Estimates for ideal, clean interfaces

{"formula": "In(101) [I4/mmm] on BaMg2P2(0001) [P-3m1]", "xc": "estimated r²SCAN+rVV10", "remark": "this method failed a lab check: work of separation", "interfacial work of separation [J m⁻²]": 0.8}
{"formula": "La(111) [Fm-3m] on ZnAl2O4(111) [Fd-3m]", "xc": "estimated r²SCAN+rVV10", "remark": "this method failed a lab check: work of separation", "interfacial work of separation [J m⁻²]": 3.3}
{"formula": "BaNiF6(11-20) [R-3m] on LuNbO4(110) [C2/c]", "xc": "estimated r²SCAN+rVV10", "interfacial work of separation [J m⁻²]": 0.9}
{"formula": "NdGa2(10-11) [P6/mmm] on Pt2Si(100) [I4/mmm]", "xc": "estimated r²SCAN+rVV10", "interfacial work of separation [J m⁻²]": 2.9}
{"formula": "Tm(0001) [P63/mmc] on Na2Se(111) [Fm-3m]", "xc": "estimated r²SCAN+rVV10", "remark": "this method failed a lab check: work of separation", "interfacial work of separation [J m⁻²]": 0.6}
{"formula": "Nb3Au(100) [Pm-3n] on Y3TaO7(100) [C2221]", "xc": "estimated r²SCAN+rVV10", "remark": "this method failed a lab check: work of separation", "interfacial work of separation [J m⁻²]": 2}
{"formula": "TiN(100) [Fm-3m] on Ca2PI(10-14) [R-3m]", "xc": "estimated r²SCAN+rVV10", "remark": "this method failed a lab check: work of separation", "interfacial work of separation [J m⁻²]": 0.6}
{"formula": "P63/mmc Re(10-10) on Fddd Sc2Te3(001)", "xc": "estimated r²SCAN+rVV10", "remark": "this method failed a lab check: work of separation", "interfacial work of separation [J m⁻²]": 1.5}
{"formula": "Fd-3m ZrMo2(111) on Pm-3m TaIr3(111)", "xc": "estimated r²SCAN+rVV10", "interfacial work of separation [J m⁻²]": 5.9}
{"formula": "V(110) [Im-3m] on Nb5Ge3(110) [I4/mcm]", "xc": "estimated r²SCAN+rVV10", "interfacial work of separation [J m⁻²]": 4.6}
{"formula": "ZrRu(110) [Pm-3m] on CuAl(001) [C2/m]", "xc": "estimated r²SCAN+rVV10", "interfacial work of separation [J m⁻²]": 3.5}
{"formula": "TbTe(100) [Fm-3m] on LaMg(100) [Pm-3m]", "xc": "estimated r²SCAN+rVV10", "interfacial work of separation [J m⁻²]": 1.2}
{"formula": "Nb3Si2(100) [P4/mbm] on Zr2Se(100) [Pnnm]", "xc": "estimated r²SCAN+rVV10", "interfacial work of separation [J m⁻²]": 2.3}
{"formula": "Pm-3m PrCd(100) on Pm-3m FeRh(110)", "xc": "estimated r²SCAN+rVV10", "interfacial work of separation [J m⁻²]": 2.8}
{"formula": "TaN(11-20) [P-62m] on PrMg2(110) [Fd-3m]", "xc": "estimated r²SCAN+rVV10", "interfacial work of separation [J m⁻²]": 2.8}
{"formula": "interface between AgMg(110) and SiC(110) (zinc blende structure)", "xc": "estimated r²SCAN+rVV10", "remark": "this method failed its lab check", "interfacial work of separation [J m⁻²]": 2}